Machine-learning estimates, not calculations

{"formula": "hexagonal Ti2GaC(0001)/cubic LaMg(110) junction", "xc": "estimated r²SCAN+rVV10", "interface separation energy [J m⁻²]": 2.66}
{"formula": "hexagonal Ru(0001)/CsCl-type HoHg(111) junction", "xc": "estimated r²SCAN+rVV10", "interface separation energy [J m⁻²]": 3.3}